{"formula": "amorphous Al45Mg29Sb26 oxide", "xc": "an ML model of a learned potential", "density ρ [g cm⁻³]": 3.61}
{"formula": "amorphous GeON (37.1 at.% Ge, 40.3 at.% O and 22.6 at.% N)", "xc": "an ML model of a learned potential", "density ρ [g cm⁻³]": 3.85}
{"formula": "amorphous silicon scandium magnesium aluminum oxide (Sc/(Si+Sc+Mg+Al) = 0.26, Mg/(Si+Sc+Mg+Al) = 0.12, Al/(Si+Sc+Mg+Al) = 0.05)", "xc": "an ML model of a learned potential", "density ρ [g cm⁻³]": 2.69}
{"formula": "amorphous magnesium silicon aluminum oxide (Si/(Mg+Si+Al) = 0.33, Al/(Mg+Si+Al) = 0.17)", "xc": "an ML model of a learned potential", "density ρ [g cm⁻³]": 2.72}
{"formula": "amorphous TiO2/Sc2O3-doped SiO2 (10.5 mol% TiO2 and 4.7 mol% Sc2O3)", "xc": "an ML model of a learned potential", "density ρ [g cm⁻³]": 2.31}
{"formula": "amorphous silicon magnesium titanium oxide (Mg/(Si+Mg+Ti) = 0.42, Ti/(Si+Mg+Ti) = 0.09)", "xc": "an ML model of a learned potential", "density ρ [g cm⁻³]": 2.64}
{"formula": "amorphous Sb28Ge4S68", "xc": "an ML model of a learned potential", "density ρ [g cm⁻³]": 3.60}
{"formula": "amorphous Si58Ta29Al13 oxynitride with 28% N", "xc": "an ML model of a learned potential", "density ρ [g cm⁻³]": 4.22}
{"formula": "amorphous Sb-As-Se (35 at.% As and 30 at.% Se, balance Sb)", "xc": "an ML model of a learned potential", "density ρ [g cm⁻³]": 5.26}
{"formula": "amorphous As25Ge11Se39Te25", "xc": "an ML model of a learned potential", "density ρ [g cm⁻³]": 4.59}
{"formula": "amorphous AlTiON (39.1 at.% Al, 1.6 at.% Ti, 53.9 at.% O and 5.3 at.% N)", "xc": "an ML model of a learned potential", "density ρ [g cm⁻³]": 2.98}
{"formula": "amorphous Te-Si-Ge-S (34 at.% Si, 12 at.% Ge and 9 at.% S, balance Te)", "xc": "an ML model of a learned potential", "density ρ [g cm⁻³]": 4.01}
{"formula": "amorphous Si15Te61Se24", "xc": "an ML model of a learned potential", "density ρ [g cm⁻³]": 4.73}
{"formula": "amorphous Ta49Ga26Sc25 oxynitride with 40% N", "xc": "an ML model of a learned potential", "density ρ [g cm⁻³]": 6.09}
{"formula": "amorphous TaON (29.5 at.% Ta, 64.2 at.% O and 6.3 at.% N)", "xc": "an ML model of a learned potential", "density ρ [g cm⁻³]": 6.09}
{"formula": "amorphous lanthanum titanium silicon tantalum oxide (Ti/(La+Ti+Si+Ta) = 0.29, Si/(La+Ti+Si+Ta) = 0.15, Ta/(La+Ti+Si+Ta) = 0.05)", "xc": "an ML model of a learned potential", "density ρ [g cm⁻³]": 5.36}
{"formula": "amorphous Se-Ge-Si (12 at.% Ge and 4 at.% Si, balance Se)", "xc": "an ML model of a learned potential", "density ρ [g cm⁻³]": 3.89}
{"formula": "amorphous silicon aluminum magnesium oxide (Al/(Si+Al+Mg) = 0.35, Mg/(Si+Al+Mg) = 0.29)", "xc": "an ML model of a learned potential", "density ρ [g cm⁻³]": 2.63}
{"formula": "amorphous SiSrMgON (20.4 at.% Si, 19.1 at.% Sr, 4.9 at.% Mg, 37.3 at.% O and 18.4 at.% N)", "xc": "an ML model of a learned potential", "density ρ [g cm⁻³]": 3.66}
{"formula": "amorphous Si43Ta26La24Ti7 oxide", "xc": "an ML model of a learned potential", "density ρ [g cm⁻³]": 4.81}
{"formula": "amorphous Se-As (16 at.% As, balance Se)", "xc": "an ML model of a learned potential", "density ρ [g cm⁻³]": 4.14}
{"formula": "amorphous Ge21Sb19Te32Se28", "xc": "an ML model of a learned potential", "density ρ [g cm⁻³]": 5.17}
{"formula": "amorphous silicon tantalum lanthanum aluminum oxide (Ta/(Si+Ta+La+Al) = 0.25, La/(Si+Ta+La+Al) = 0.21, Al/(Si+Ta+La+Al) = 0.07)", "xc": "an ML model of a learned potential", "density ρ [g cm⁻³]": 4.58}
{"formula": "amorphous S-As-Sb-Si (12 at.% As, 10 at.% Sb and 4 at.% Si, balance S)", "xc": "an ML model of a learned potential", "density ρ [g cm⁻³]": 2.75}